According to ML-r²SCAN, MgZn2Al2 in I4/mmm has a bulk elastic modulus of 72 GPa.
According to ML-r²SCAN, Er2ZrSe5 in Pnma has a bulk elastic modulus of 79 GPa.